Q: What does ML-DFT (r2SCAN) give for the Sr-Ag-Al compound Sr2Ag2Al (No. 43)?
A: The reflectance (550 nm) is 68.2 %.